According to ML-r²SCAN+rVV10, CaHfN [#186] has an estimated bandgap energy of 0.0 eV.